Surrogate-model predictions

{"compound": "crystalline InGaZnO4, with Ga and Zn ordered in rows", "system": "Mg_Zn-Te_O complex", "method": "ML-predicted HSE06", "fixed-charge binding energy for Mg_Zn(0) + Te_O(0) → Mg_Zn–Te_O(0) [eV]": -0.06}
{"compound": "zinc-blende GaAs", "system": "O_As-Sc_Ga pair", "method": "estimated HSE06", "complex binding energy with E_F at mid-gap [eV]": 0.75}
{"compound": "zinc-blende InP", "system": "complex of Nb in place of one In atom and an O_P substitution", "method": "ML-predicted HSE06", "stabilization energy of the pair in Nb_In(+1) + O_P(+1) → Nb_In–O_P(+2) [eV]": 0.12}
{"compound": "silicon", "system": "phosphorus on the silicon site next to interstitial copper", "method": "surrogate HSE06", "remark": "shallow levels aren't counted", "transition level above valence band (+1/0) [eV]": 0.74}
{"compound": "cuprite Cu2O", "system": "N on O's site next to a vacancy of O", "method": "ML-estimated HSE06", "energy gain upon N_O(+1) + v_O(0) → N_O–v_O(+1) [eV]": 0.24}
{"compound": "monoclinic HfO2", "space_group": "P21/c", "system": "Al on Hf's site next to Se on O's site", "method": "estimated HSE06", "remark": "shallow levels aren't counted", "(+7/+5) level measured from the valence band maximum [eV]": 0.54}
{"compound": "argutite (GeO2)", "system": "one Ni atom in an interstitial position directly beside substitutional Fe on the Ge site", "method": "ML-predicted HSE06", "charge-neutral pair binding energy [eV]": 2.78}
{"compound": "Hf0.5Zr0.5O2 in hafnia's polar orthorhombic form, with Hf and Zr in alternate (001) planes", "system": "Ca on Hf's site next to interstitial H", "method": "ML-HSE06", "binding energy (attraction positive) for Ca_Hf(-2) + H_i(+1) → Ca_Hf–H_i(-1) [eV]": 0.59}
{"compound": "wurtzite GaN", "space_group": "P63mc", "system": "As_N-Hf_Ga complex", "method": "surrogate HSE06", "pair binding energy for a Fermi level at mid-gap [eV]": -0.17}
{"compound": "rhombohedral LaAlO3", "system": "B on La's site next to interstitial Be", "method": "ML-HSE06", "neutral-state association energy [eV]": 3.31}
{"compound": "beta-Ga2O3", "system": "N atom at an interstitial site beside a Zn atom occupying a Ga site", "method": "estimated HSE06", "energy gain upon Zn_Ga(-1) + N_i(0) → Zn_Ga–N_i(-1) [eV]": 0.16}
{"compound": "2H-WSe2", "system": "complex of a single N atom replacing Se and P occupying one W site at nearest-neighbour separation", "method": "estimated HSE06", "neutral complex dissociation energy [eV]": 0.37}
{"compound": "ZnS", "space_group": "F-43m", "system": "Hf migration by the interstitial mechanism, zinc-blende, charge +4", "method": "surrogate r2SCAN", "migration barrier [eV]": 1.84}
{"compound": "4H-SiC", "space_group": "P63mc", "system": "vanadium (V, which isn't a vacancy) on C's site next to a vacancy of Si", "method": "estimated HSE06 hybrid DFT", "remark": "shallow levels aren't counted", "trap level E_t − E_v (2+/+) [eV]": 0.2}
{"compound": "ZnSe", "space_group": "F-43m", "system": "substitutional Mo on the Zn sublattice diffusing with a Zn vacancy [-3], zinc-blende", "method": "ML-HSE06", "long-range migration barrier [eV]": 1.63}
{"compound": "cubic Sc2O3", "space_group": "Ia-3", "system": "O vacancy beside S at an O site", "method": "surrogate HSE06", "remark": "shallow levels aren't counted", "-1/-2 thermodynamic level (from VBM) [eV]": 5.64}
{"compound": "ZrO2", "system": "Sr_int, q = +2, monoclinic", "method": "ML-estimated r2SCAN", "kinetic barrier to long-range diffusion [eV]": 2.41}
{"compound": "CdTe", "system": "Hf_Cd with a neighbouring V_Cd with charge 0, zinc-blende", "method": "ML-predicted HSE06", "migration barrier [eV]": 1.36}
{"compound": "α-Al2O3", "system": "complex of a Fe atom occupying an Al site and an O_i interstitial", "method": "ML-estimated HSE06", "remark": "shallow levels aren't counted", "(-3/-4) level measured from the valence band maximum [eV]": 8.03}
{"compound": "α-quartz SiO2", "space_group": "P3221", "system": "C on O's site next to Y on Si's site", "method": "estimated HSE06", "remark": "shallow levels aren't counted", "transition level for 0/-1 relative to the VBM [eV]": 4.68}
{"compound": "β-Si3N4", "space_group": "P63/m", "system": "Ga substituting for N and Hf on the Si sublattice side by side", "method": "ML-predicted HSE06", "pair binding energy for a Fermi level at the valence band's top [eV]": 1.63}
{"compound": "ZnTe", "space_group": "F-43m", "system": "migration of interstitial manganese, zinc-blende, charge +3", "method": "estimated r2SCAN", "energy barrier for diffusion (excluding formation) [eV]": 0.8}
{"compound": "bulk 2H-MoS2", "system": "copper on the molybdenum site next to tantalum at a molybdenum site", "method": "ML-predicted HSE06", "binding energy (positive if they attract) (Cu_Mo(-1) + Ta_Mo(-1) → Cu_Mo–Ta_Mo(-2)) [eV]": -0.27}
{"compound": "bulk hexagonal BN", "system": "interstitial H next to interstitial K", "method": "ML-HSE06", "binding energy for E_F pinned at the valence band's top [eV]": -0.77}
{"compound": "Si2N2O", "space_group": "Cmc21", "system": "N on O's site next to interstitial Ni", "method": "surrogate HSE06", "remark": "shallow levels aren't counted", "0/-1 level relative to the VBM [eV]": 3.7}
{"compound": "cubic GaP", "system": "nearest-neighbor pair of a H interstitial and In in place of one Ga atom", "method": "ML-HSE06", "remark": "shallow levels aren't counted", "energy of the +1/-1 transition above the valence band top [eV]": 1.29}
{"compound": "hafnon, HfSiO4", "system": "P_Si-Sn_Hf pair", "method": "ML-predicted HSE06", "complex binding energy, P_Si(+1) + Sn_Hf(0) → P_Si–Sn_Hf(+1) [eV]": 0.05}
{"compound": "LiTaO3", "space_group": "R3c", "system": "interstitially diffusing I carrying total charge +1, rhombohedral", "method": "ML-r2SCAN", "diffusion barrier [eV]": 1.21}
{"compound": "bixbyite Y2O3", "system": "H_i defect and C at a site normally held by O side by side", "method": "surrogate HSE06", "complex binding energy, C_O(+4) + H_i(+1) → C_O–H_i(+5) [eV]": 0.58}
{"compound": "rutile SnO2", "space_group": "P42/mnm", "system": "P occupying one Sn site and Sb substituting for Sn on neighbouring sites", "method": "surrogate HSE06", "energy gain upon P_Sn(+1) + Sb_Sn(+1) → P_Sn–Sb_Sn(+2) [eV]": -0.23}
{"compound": "BeO", "space_group": "P63mc", "system": "Ta interstitial, q = +1, wurtzite", "method": "ML-r2SCAN", "migration barrier [eV]": 1.97}
{"compound": "TaN", "system": "Al_N–V_N complex, WC-type", "method": "estimated r2SCAN", "migration barrier [eV]": 4.93}